To the reader: each result here is what a machine-learned model estimates the named functional would give, not a calculation or measurement. Some random noise has been added.

ML-predicted HSE06 | the nearest-neighbour configuration of F at a site normally held by Te and an extra Pd atom between lattice sites in ZnTe (remark: all defects neutral) | defect-pair binding energy | 1.0 eV
With ML-predicted HSE06, the neutral-pair binding energy for a single Ti atom replacing Si in the first coordination shell of Pd on the Si sublattice in Si3N4 (P63/m) is about 1.14 eV.
If you need the neutral binding energy (referenced to the two isolated neutral defects, positive if pairing is favoured) for a pair of adjacent defects in GaP (F-43m) comprising C substituting for P and O substituting for P, ML-predicted HSE06 gives 2.2 eV.
For an extra Mn atom between lattice sites and an interstitial S atom on neighbouring sites in α-Al2O3, we find the ML-predicted HSE06 pair binding energy (neutral charge states, negative if unbound) to be about 4.0 eV.
Within the ML-predicted HSE06 approximation, the pair binding energy (neutral charge states, negative if unbound) for Si at a site normally held by Se immediately neighbouring an extra Zr atom on the monolayer in monolayer WSe2 takes the value 1.9 eV.
With the ML-predicted HSE06 functional, the neutral-pair binding energy for substitutional Li on the La site in the first coordination shell of Cr at an interstitial site in La2O3 (P-3m1) works out to 5.9 eV.
The ML-predicted HSE06 value of the defect-pair binding energy for the first-neighbour pair formed by an interstitial F atom and one Te atom in place of a host Sb atom in GaSb (remark: all defects neutral) is about 0.9 eV.
Applied to Ag occupying one Zn site adjacent to the O interstitial in ZnSe, ML-predicted HSE06 gives the neutral binding energy (referenced to the two isolated neutral defects, positive if pairing is favoured) as 0.8 eV.
Turning to La on the Zr sublattice paired with an interstitial S atom at nearest-neighbour distance in zircon, ZrSiO4, the ML-predicted HSE06 pair binding strength (energy by which the neutral pair lies below its separate neutral constituents) amounts to about 1.1 eV.
For interstitial Cu in the first coordination shell of Nb at an interstitial site in 4H-SiC, the ML-predicted HSE06 binding energy (cost of moving the two defects far apart, all species neutral) is 1.06 eV.
With the ML-predicted HSE06 functional, the pairing energy (isolated neutral defects minus neutral pair, positive if bound) for a defect pair in crystalline InGaZnO4, with Ga and Zn ordered in rows with an interstitial vanadium atom next to B occupying one In site works out to 2.8 eV.
In this work, the binding energy (separated minus paired, all defects neutral) for the Al interstitial immediately neighbouring the Ti_Hf substitutional defect in polar orthorhombic HfO2 at the ML-predicted HSE06 level is 1.55 eV.
The ML-predicted HSE06 functional places the defect-pair binding energy (all species neutral, positive for attraction) for Br substituting for S next to a single Ta adatom in monolayer WS2 at 2.4 eV.
